Calculated results with some random noise added

HfSiO$_{4}$ [I4$_{1}$/amd], N-P pair ($\mathrm{N_{O}}$–$\mathrm{P_{Si}}$) by approximate DFT-HSE06 (remark: N_O–P_Si(+5) may not be converged) -> binding energy (energy released on pairing) for $\mathrm{N_{O}}$[4+] + $\mathrm{P_{Si}}$[1+] -> ($\mathrm{N_{O}}$–$\mathrm{P_{Si}}$)[5+] -0.76 eV
4H-SiC, defect pair of Sc at the Si position and vanadium at the Si position by approximate DFT-HSE06 -> binding energy (energy released on pairing) for Fermi energy at the conduction band edge -0.59 eV
c-BN, C-C pair ($\mathrm{C_{B}}$–$\mathrm{C_{B}}$) by approximate DFT-HSE06 -> binding energy (energy released on pairing) for neutral defects 1.77 eV
Si-I, C-In pair ($\mathrm{C_{Si}}$–$\mathrm{In_{Si}}$) by approximate DFT-HSE06 -> binding energy (energy released on pairing) for neutral defects 0.6 eV
diamond (C), As-P pair ($\mathrm{As_{C}}$–$\mathrm{P_{C}}$) by approximate DFT-HSE06 (remark: As_C–P_C(-2) has rearranged away from the named sites; the host may rearrange around As_C–P_C(-2)) -> binding energy (energy released on pairing) for $\mathrm{As_{C}}$[0] + $\mathrm{P_{C}}$[0] + 2 e⁻ -> ($\mathrm{As_{C}}$–$\mathrm{P_{C}}$)[2-] 3.18 eV
molybdenite (MoS$_{2}$) [P6$_{3}$/mmc], C-O pair ($\mathrm{C_{S}}$–$\mathrm{O_{S}}$) by approximate DFT-HSE06 (remark: C_S–O_S(-1) has its parts in two layers) -> binding energy (energy released on pairing) for Fermi energy at mid-gap 0.01 eV
zinc-blende GaSb [F$\bar{4}$3m], Si-Si pair ($\mathrm{Si_{Sb}}$–$\mathrm{Si_{Sb}}$) by approximate DFT-HSE06 -> binding energy (energy released on pairing) for Fermi energy at the conduction band edge -0.14 eV
w-AlN, Hf-S pair ($\mathrm{Hf_{Al}}$–$\mathrm{S_{N}}$) by approximate DFT-HSE06 -> binding energy (energy released on pairing) for $\mathrm{Hf_{Al}}$[0] + $\mathrm{S_{N}}$[1+] -> ($\mathrm{Hf_{Al}}$–$\mathrm{S_{N}}$)[1+] 0.33 eV
HfO$_{2}$ [Pca2$_{1}$], F-O pair ($\mathrm{F_{O}}$–$\mathrm{O_{i}}$) by approximate DFT-HSE06 (remark: the host may rearrange around F_O–O_i(+1)) -> binding energy (energy released on pairing) for $\mathrm{F_{O}}$[1+] + $\mathrm{O_{i}}$[0] -> ($\mathrm{F_{O}}$–$\mathrm{O_{i}}$)[1+] 0.65 eV
C-type Y$_{2}$O$_{3}$, Hf-Si pair ($\mathrm{Hf_{Y}}$–$\mathrm{Si_{Y}}$) by approximate DFT-HSE06 (remark: some electrons of Si_Y(-2) may be the host's own) -> binding energy (energy released on pairing) for Fermi energy at the conduction band edge 0.48 eV
zinc-blende InP [F$\bar{4}$3m], S-vacancy pair ($\mathrm{S_{P}}$–$\mathrm{V_{In}}$) by approximate DFT-HSE06 (remark: S_P–v_In can rearrange into a lower defect; v_In can rearrange into a lower defect) -> binding energy (energy released on pairing) for $\mathrm{S_{P}}$[1+] + $\mathrm{V_{In}}$[1-] -> ($\mathrm{S_{P}}$–$\mathrm{V_{In}}$)[0] 1.33 eV
wurtzite GaN, S-vacancy pair ($\mathrm{S_{N}}$–$\mathrm{V_{N}}$) by approximate DFT-HSE06 -> binding energy (energy released on pairing) for $\mathrm{S_{N}}$[1+] + $\mathrm{V_{N}}$[1+] -> ($\mathrm{S_{N}}$–$\mathrm{V_{N}}$)[2+] -0.21 eV
zinc-blende GaAs [F$\bar{4}$3m], Be-In pair ($\mathrm{Be_{Ga}}$–$\mathrm{In_{Ga}}$) by approximate DFT-HSE06 -> binding energy (energy released on pairing) for neutral defects -0.11 eV
C-type Sc$_{2}$O$_{3}$, Al-Mg pair ($\mathrm{Al_{Sc}}$–$\mathrm{Mg_{Sc}}$) by approximate DFT-HSE06 (remark: the host may rearrange around Al_Sc–Mg_Sc(+2); the host may rearrange around Mg_Sc(+1)) -> binding energy (energy released on pairing) for Fermi level at the host's own trapped hole's level 0.25 eV
zinc-blende CdTe [F-43m], Cl on Te's site next to a vacancy of Cd by approximate DFT-HSE06 -> binding energy (energy released on pairing) for $\mathrm{Cl_{Te}}$[1+] + $\mathrm{V_{Cd}}$[0] -> ($\mathrm{Cl_{Te}}$–$\mathrm{V_{Cd}}$)[1+] 0.34 eV
corundum (Al$_{2}$O$_{3}$), F-Y pair ($\mathrm{F_{O}}$–$\mathrm{Y_{Al}}$) by approximate DFT-HSE06 (remark: some electrons of F_O–Y_Al(-2) may be the host's own) -> binding energy (energy released on pairing) for $\mathrm{F_{O}}$[1-] + $\mathrm{Y_{Al}}$[0] + e⁻ -> ($\mathrm{F_{O}}$–$\mathrm{Y_{Al}}$)[2-] 1.98 eV